Rough figures, taken from calculations and perturbed at random

compound; symmetry; system; theory; remark; result
α-quartz SiO2; P3221, #154; Na_{i}-C_{O}; approximate HSE06; "C_O–Na_i(+3) may not be converged; the host may rearrange around C_O–Na_i(+3)"; binding energy (positive if they attract) (C_O(+2) + Na_i(+1) → C_O–Na_i(+3)) -1.44 eV
c-Si; -; H_{i}-Pd_{Si}; approximate HSE06; -; binding energy (positive if they attract) (between neutral defects) 1.15 eV
w-AlN; -; Zn_{Al}-Hf_{Al}; approximate HSE06; -; binding energy (positive if they attract) (between neutral defects) 5.22 eV
cubic BN; -; V_{B}-C_{N}; approximate HSE06; "C_N–v_B(+1) can rearrange into a lower defect; C_N–v_B can rearrange into a lower defect"; binding energy (positive if they attract) (C_N(+1) + v_B(0) → C_N–v_B(+1)) 1.96 eV
α-GaN; -; Mn_{Ga}-Al_{Ga}; approximate HSE06; -; binding energy (positive if they attract) (between neutral defects) 0.11 eV
4H-SiC; -; Sc_{Si}-P_{C}; approximate HSE06; -; binding energy (positive if they attract) (Fermi level at the conduction band's bottom) 0.94 eV
HfZrO4; Pc, #7; W_{Hf}-Mg_{Hf}, an ordered alloy; approximate HSE06; "the host may rearrange around Mg_Hf–W_Hf(+2); the host may rearrange around Mg_Hf(0)"; binding energy (positive if they attract) (Mg_Hf(0) + W_Hf(+2) → Mg_Hf–W_Hf(+2)) 0.3 eV
monoclinic ZrO2; -; H_{i}-Sc_{Zr}; approximate HSE06; -; binding energy (positive if they attract) (Sc_Zr(-1) + H_i(-1) → Sc_Zr–H_i(-2)) -0.09 eV
InGaZnO4; P2/m, #10; H_{i}-F_{O}, an ordered alloy; approximate HSE06; -; binding energy (positive if they attract) (F_O(+1) + H_i(+1) → F_O–H_i(+2)) -0.29 eV
cubic Y2O3; Ia-3; F on O's site next to F on O's site; approximate HSE06; -; binding energy (positive if they attract) (F_O(-1) + F_O(-1) → F_O–F_O(-2)) 0.11 eV
o-HfO2; Pca21, #29; Ti_{Hf}-Al_{Hf}; approximate HSE06; -; binding energy (positive if they attract) (Al_Hf(0) + Ti_Hf(0) → Al_Hf–Ti_Hf(0)) 0.16 eV
diamond-cubic Ge; Fd-3m, #227; Si_{Ge}-As_{Ge}; approximate HSE06; -; binding energy (positive if they attract) (between neutral defects) 0.41 eV
θ-Al2O3; -; V_{Al}-Si_{Al}; approximate HSE06; the host may rearrange around Si_Al–v_Al(0); binding energy (positive if they attract) (Si_Al(+1) + v_Al(-1) → Si_Al–v_Al(0)) 0.58 eV
zincblende SiGe; -; F_{i}-Sn_{Ge}, an ordered alloy; approximate HSE06; "Sn_Ge(0) can rearrange into a lower defect; F_i can rearrange into a lower defect"; binding energy (positive if they attract) (Sn_Ge(0) + F_i(-1) → Sn_Ge–F_i(-1)) 0.19 eV
zincblende GaAs; F-43m, #216; Te_{As}-S_{As}; approximate HSE06; the host may rearrange around S_As–Te_As(0); binding energy (positive if they attract) (between neutral defects) 0.47 eV